Machine-learning estimates, not calculations

[estimated r2SCAN+rVV10] Pm3̄m HfIr₃ (111) on a P6₃/mmc Co (0001) substrate: work of separation = 4.5 J/m²
[estimated r2SCAN+rVV10] Pm3̄m Cu₃Au (100) on a Pnma Ni₂Si (001) substrate: work of separation = 3.47 J/m²
[estimated r2SCAN+rVV10] F-43m VFeSb(110) on Pbcm CaNb2O4(100): work of separation = 1.6 J/m²
[estimated r2SCAN+rVV10] Fd3̄m PrMg₂ (110) on a P3₁21 Te (101̄0) substrate (remark: this method failed a lab check: work of separation): work of separation = 2.52 J/m²
[estimated r2SCAN+rVV10] R3̄ NaBiO₃ (0001) on an I4₁22 CdAs₂ (100) substrate: work of separation = 0.85 J/m²
[estimated r2SCAN+rVV10] Fm3̄m ThN (111) on a R3̄m RbSmO₂ (0001) substrate (remark: this method failed a lab check: work of separation): work of separation = 0.55 J/m²
[estimated r2SCAN+rVV10] P6₃/mmc Lu (101̄1) on an Im3̄m Ta (100) substrate: work of separation = 3.7 J/m²
[estimated r2SCAN+rVV10] Pnma Sn₂S₃ (001) on an I4̄2d SiO₂ (101) substrate: work of separation = 1.46 J/m²
[estimated r2SCAN+rVV10] I4/mmm TaNi₂ (110) on a Fm3̄m CoSi₂ (110) substrate: work of separation = 4.47 J/m²
[estimated r2SCAN+rVV10] Pnma Cr₃C (001) on a P6/mmm NbB₂ (112̄0) substrate: work of separation = 5.86 J/m²
[estimated r2SCAN+rVV10] Pm3̄n Mo₃Ge (100) on a Fd3̄m LuIr₂ (100) substrate: work of separation = 4.48 J/m²
[estimated r2SCAN+rVV10] Ta-terminated Ta₂AlC (0001) with a Ba (110) overlayer (remark: this method has passed no lab check, and failed one on pairs that react): work of separation = 1.93 J/m²
[estimated r2SCAN+rVV10] P4₂/mnm MoO₂ (101) on a C2/m NiPS₃ (001) substrate (remark: this method failed a lab check: work of separation): work of separation = 0.71 J/m²
[estimated r2SCAN+rVV10] Fm-3m Au(110) on P213 RhSi(110): work of separation = 2.48 J/m²
[estimated r2SCAN+rVV10] P6₃/mcm Hf₅Ge₃ (101̄0) on a C2/m Nb₂Se (100) substrate: work of separation = 2.94 J/m²
[estimated r2SCAN+rVV10] Pm-3m ZrIr3(111) on F-43m AgI(100) (remark: this method failed a lab check: work of separation): work of separation = 1.43 J/m²
[estimated r2SCAN+rVV10] Pm3̄m LaPd₃ (100) on a Pm3̄m BaSnO₃ (100) substrate (remark: this method failed a lab check: work of separation): work of separation = 3.44 J/m²
[estimated r2SCAN+rVV10] NbB (010) with a Bi (0001) overlayer (remark: this method has passed no lab check, and failed one on pairs that react): work of separation = 1.67 J/m²
[estimated r2SCAN+rVV10] P-6m2 WC(10-10) on Pnma GeS(100) (remark: this method failed a lab check: work of separation): work of separation = 0.82 J/m²
[estimated r2SCAN+rVV10] P6₃/mmc MoTe₂ (0001) on an I4/mmm K₂UO₄ (001) substrate: work of separation = 0.27 J/m²
[estimated r2SCAN+rVV10] Fm3̄m Pt (110) on an I4₁/a SrZnF₄ (101) substrate (remark: this method failed a lab check: work of separation): work of separation = 0.9 J/m²
[estimated r2SCAN+rVV10] P4/mmm SrNb₄O₆ (001) on a P6₃/mmc Co (101̄0) substrate: work of separation = 2.07 J/m²
[estimated r2SCAN+rVV10] C-terminated Ti₃AlC (001) with a CuAu (101) overlayer (remark: this method has passed no lab check, and failed one on pairs that react): work of separation = 2.61 J/m²
[estimated r2SCAN+rVV10] P6₃/mmc Tl (101̄0) on a Cmcm ZrSi₂ (001) substrate: work of separation = 1.17 J/m²
[estimated r2SCAN+rVV10] I4/mcm TiSb₂ (101) on a Fm3̄m Yb (100) substrate: work of separation = 1.79 J/m²
[estimated r2SCAN+rVV10] Pa3̄ CuS₂ (110) on a P6₃/mmc Hf₃Al₃C₅ (0001) substrate: work of separation = 2.76 J/m²
[estimated r2SCAN+rVV10] Pm3̄m SrTl (100) on a Cmcm CaAg (001) substrate: work of separation = 1.56 J/m²
[estimated r2SCAN+rVV10] Pnma ZrGe (001) on a C2/c Ta₆S (001) substrate: work of separation = 3.73 J/m²
[estimated r2SCAN+rVV10] P-3m1 PtTe2(0001) on I41md NbAs(101): work of separation = 1 J/m²
[estimated r2SCAN+rVV10] Cmcm ScSi(010) on Pnma ZrPtGe(100): work of separation = 3.07 J/m²
[estimated r2SCAN+rVV10] Pm3̄m YbHg (110) on a Pnma ZrPtGe (100) substrate: work of separation = 2.43 J/m²
[estimated r2SCAN+rVV10] Pm3̄m ErMg (111) on a C2/m MgV₂O₆ (101̄) substrate (remark: this method failed a lab check: work of separation): work of separation = 2.7 J/m²